Estimates for ideal, clean interfaces

a film of ScRh3 (100) on SrZnF4 (001) was studied in ML-estimated r2SCAN+rVV10 (remark: this method failed a lab check: work of separation), where its work per unit area to separate the interface into two free surfaces equals 1.41 J/m^2.
a film of ruthenium aluminide (100) on vanadium (111) was studied in ML-estimated r2SCAN+rVV10, where its work per unit area to separate the interface into two free surfaces equals 7.1 J/m^2.
a film of nickel antimonide (10-10) on PdHg (101) was studied in ML-estimated r2SCAN+rVV10, where its work per unit area to separate the interface into two free surfaces equals 1.57 J/m^2.
a film of titanium monoboride (101) on sodium (100) was studied in ML-estimated r2SCAN+rVV10, where its work per unit area to separate the interface into two free surfaces equals 1.47 J/m^2.
Within ML-estimated r2SCAN+rVV10, a film of lead sulfide (111) on SrZn2P2 (0001) is found to have a work per unit area to separate the interface into two free surfaces of 0.53 J/m^2.
Within ML-estimated r2SCAN+rVV10, a film of BaMoO3 (111) on calcium iodide (0001) (remark: this method failed a lab check: work of separation) is found to have a work per unit area to separate the interface into two free surfaces of 0.35 J/m^2.
a film of indium antimonide (111)B on beryllium oxide (0001)A was studied in ML-estimated r2SCAN+rVV10, where its work per unit area to separate the interface into two free surfaces equals 0.79 J/m^2.
P63/mmc Zr(10-11) on Pnma Ca2SiO4(010) was studied in ML-estimated r2SCAN+rVV10 (remark: this method failed a lab check: work of separation), where its work per unit area to separate the interface into two free surfaces equals 1.55 J/m^2.
Within ML-estimated r2SCAN+rVV10, the interface between iron (110) and osmium diboride (110) (remark: this method has passed no lab check, and failed one on pairs that react) is found to have a reversible work per unit area to separate the interface into two free surfaces of 4.54 J/m^2.
Within ML-estimated r2SCAN+rVV10, a film of cobalt monosilicide (100) on scandium dodecaboride (110) is found to have a work per unit area to separate the interface into two free surfaces of 3.47 J/m^2.
Within ML-estimated r2SCAN+rVV10, a film of ruthenium (0001) on yttrium disilicate (110) (remark: this method failed a lab check: work of separation) is found to have a work per unit area to separate the interface into two free surfaces of 1.04 J/m^2.
a film of scandium monogermanide (010) on rubidium bromide (100) was studied in ML-estimated r2SCAN+rVV10 (remark: this method failed a lab check: work of separation), where its work per unit area to separate the interface into two free surfaces equals 0.29 J/m^2.
Within ML-estimated r2SCAN+rVV10, a film of Mo3Ge (100) on magnesium bismuthate (100) (remark: this method failed a lab check: work of separation) is found to have a work per unit area to separate the interface into two free surfaces of 5.14 J/m^2.
a film of cobalt disilicide (111) on hexagonal silicon nitride (0001) was studied in ML-estimated r2SCAN+rVV10 (remark: this method failed a lab check: work of separation), where its work per unit area to separate the interface into two free surfaces equals 3.47 J/m^2.
Within ML-estimated r2SCAN+rVV10, a film of palladium monogermanide (111) on hexagonal niobium nitride (10-10) is found to have a work per unit area to separate the interface into two free surfaces of 1.43 J/m^2.
Within ML-estimated r2SCAN+rVV10, Nb(110) on TaB(111) (CrB structure) (remark: this method has passed no lab check, and failed one on pairs that react) is found to have a reversible work per unit area to separate the interface into two free surfaces of 4.76 J/m^2.
Within ML-estimated r2SCAN+rVV10, a film of Hf2Te (100) on calcium pyroniobate (110) (remark: this method failed a lab check: work of separation) is found to have a work per unit area to separate the interface into two free surfaces of 1.25 J/m^2.
Within ML-estimated r2SCAN+rVV10, a film of LaPd3 (100) on Ca3SnO (100) (remark: this method failed a lab check: work of separation) is found to have a work per unit area to separate the interface into two free surfaces of 1.55 J/m^2.
Within ML-estimated r2SCAN+rVV10, a film of δ-NbN (100) on protactinium nitride (100) is found to have a work per unit area to separate the interface into two free surfaces of 2.11 J/m^2.
P-3m1 La2O3(01-11) on P-3m1 ThCu2P2(0001) was studied in ML-estimated r2SCAN+rVV10, where its work per unit area to separate the interface into two free surfaces equals 1.04 J/m^2.
a film of RbLuO2 (10-14) on Ag2ZnSiS4 (010) was studied in ML-estimated r2SCAN+rVV10, where its work per unit area to separate the interface into two free surfaces equals 0.65 J/m^2.
a film of lithium (111) on tungsten disulfide (0001) was studied in ML-estimated r2SCAN+rVV10 (remark: this method failed a lab check: work of separation), where its work per unit area to separate the interface into two free surfaces equals 1.09 J/m^2.
P-6m2 NbN(10-11) on P63/mmc AlTi4N3(0001) was studied in ML-estimated r2SCAN+rVV10, where its work per unit area to separate the interface into two free surfaces equals 4.02 J/m^2.
a film of TaMoN (001) on vanadium phosphide (10-10) was studied in ML-estimated r2SCAN+rVV10, where its work per unit area to separate the interface into two free surfaces equals 1.48 J/m^2.